# A fitted model's guesses for materials that may not exist (not simulated directly)

ML-r²SCAN predicts that CdCo deposited on a-Al2O3 (remark: a learned potential made the glass; this method failed a lab check) has an effective work function of 3.86 eV.
ML-HSE06+SOC predicts that the In0.5625Al0.3125Ga0.125As/InP heterojunction, coherently strained to (001)-oriented AlAs0.75P0.25 (remark: this method failed a lab check) has a band offset CBM(InP) − CBM(In0.5625Al0.3125Ga0.125As) of -0.04 eV.
ML-r²SCAN predicts that the amorphous SiO2/HfO2 interface modified by an oxide layer of 75 at.% V and 25 at.% Cs on a cation basis (remark: a learned potential made the glass; this method failed a lab check; the HfO2 is largely crystalline) has a ΔV_th of -0.878 V.
ML-RPBE predicts that NiLaSi3(131) (Cmmm, orthorhombic) has an energy of hydrogen adsorption with the revised Perdew–Burke–Ernzerhof (RPBE) functional of -0.25 eV.
ML-r²SCAN, quasi-harmonic to first order predicts that Pt3Pd35IrMn7 (Pc, monoclinic) has a direction-averaged linear expansion coefficient α_L(300 K) computed with the r2SCAN functional of 11.9 ppm/K.
ML-r²SCAN+rVV10 with HSE06 band edges gives Mg vacancy in LaMg10Sn4As13 (Pbam) (in the growth that favours it most) (remark: further charges may be stable) a formation energy ΔE_f with the Fermi level at the center of the bandgap of 1.60 eV.
ML-r²SCAN gives AlTc2O6 (P42/mnm) a compression modulus of 266 GPa.
ML-r²SCAN+rVV10 gives Immm Li2PdO2(011) on F-43m InP(100) (remark: this method failed a lab check) a work of separation of 0.89 J/m2.
ML-r²SCAN+rVV10 gives Ta(110) on LaAlO3(10−10) (rhombohedral perovskite structure) (remark: this method failed a lab check) a work of separation of 1.84 J/m2.
ML-r²SCAN+rVV10 with HSE06 band edges predicts that F-43m GaAs(110) on R-3m Ba3V2O8(0001) has a band offset VBM(GaAs) − VBM(Ba3V2O8) of 0.55 eV.
ML-r²SCAN+rVV10 gives TcK2I4Br2 (C2/m, monoclinic) a CBM effective mass of 3.1 m₀.
ML-HSE predicts that a-Te0.61Ge0.23Sb0.16 (remark: a learned potential made the glass) has a predicted E_gap (excl. tail states) of 1.21 eV.
ML-r²SCAN predicts that VPt2/6H-SiC(000-1) has an interfacial energy γ of 1.11 J/m2.
ML-r²SCAN predicts that Bi3Ba deposited on a-Al2O3 (remark: a learned potential made the glass; this method failed a lab check) has an effective work function of 3.51 eV.
ML-r²SCAN+rVV10 predicts that a dilute Ba solute in Sb (R-3m) has a solution energy relative to the elemental solute of -1.12 eV.
ML-r²SCAN gives Ni4TiPr (P3m1, trigonal) a shear modulus of 51 GPa.
ML-r²SCAN+rVV10 with HSE06 band edges gives a Fe(110) coating on YF3(010) (β-YF3 type) a Schottky barrier height for electrons of 3.59 eV.
ML-r²SCAN predicts that the amorphous SiO2/HfO2 interface modified by an oxide layer of 75 at.% Na and 25 at.% Nb on a cation basis (remark: a learned potential made the glass; this method failed a lab check; the HfO2 is largely crystalline) has a ΔV_th of -1.374 V.
ML-r²SCAN+rVV10 predicts that Y5AsTe5(31-1) (C2/m, monoclinic) has a work function Φ of 3.38 eV.
ML-r²SCAN+rVV10 gives SrBa2KPOTe (Imm2, orthorhombic) a hole effective mass m_h* of 0.62 m₀.
ML-r²SCAN on a learned potential's paths gives migration of the magnesium vacancy in Mg2Sc6CS (Fm-3m, cubic) (path: the easiest) a barrier height for migration of 1.72 eV.
ML-HSE predicts that Zr3Si3B22 (Cm, monoclinic) has a predicted electronic band gap of 0.00 eV.
ML-r²SCAN+rVV10 gives CaPtWO6 (P312) a compression modulus of 116 GPa.
ML-HSE gives ZnCdCa2As2O (R3m, rhombohedral) a predicted electronic band gap of 1.53 eV.
ML-HSE predicts that nitrogen-site germanium (GeN) in B1 aluminum nitride (remark: further charges may be stable) has a donor level (0/+) above E_v of 2.07 eV.
ML-r²SCAN predicts that ScLiGaTe3(001) (Cmcm, orthorhombic) has a surface energy of 0.23 J/m2.
ML-r²SCAN gives a neutral tin vacancy defect (VSn) in Sn3Pt (R-3m, rhombohedral) (μ_Sn at the Sn-rich limit) an E_f of 0.76 eV.
ML-r²SCAN gives BeBaSbH (P4/nmm, tetragonal) a ΔH_f of -0.63 eV per atom.
ML-r²SCAN+rVV10 with HSE06 band edges gives CuAu(101) on LiTaO3(10−10) (lithium niobate structure) a Schottky barrier height for electrons of 1.71 eV.
ML-r²SCAN predicts that BiGdAc2O6(10-14) (R-3c, rhombohedral) has an ionization potential of 4.48 eV.
ML-r²SCAN+rVV10 with HSE06 band edges predicts that hydrogen in an interstitial position (H_i) in AuGeSe3 (P21/c, monoclinic) (at the defect's most favorable μ limit) (remark: further charges may be stable) has a formation energy ΔE_f with the Fermi level at the center of the bandgap of 1.17 eV.
ML-DD-r²SCANH with spin-orbit coupling gives Mg2Ga3Hg6RhO14 (P1) a predicted electronic band gap of 2.09 eV.